Approximate values from a learned model for real and hypothetical materials.

Calculations on triclinic C$_{11}$H$_{13}$FN$_{2}$O$_{5}$(112) [P$\bar{1}$] (from the bulk band edges) with ML-hybrid DFT (HSE06) yield an ionisation energy of 6.7 eV.

Calculations on the NbS$_{2}$/ML h-BN junction with ML-r2SCAN+rVV10 yield an energy per unit area to separate the interface into unrelaxed slabs of 0.3 J m-2.

With ML-DFT (r2SCAN), we obtain for the (01-12) surface of ScRhF6 [R-3] an ionisation energy of 7.7 eV.

With ML-DFT (r2SCAN), we obtain for monoclinic Li$_{4}$Pd$_{2}$Br$_{2}$Cl$_{3}$F$_{9}$ [C2/c] a hole eff. mass of 5 m₀.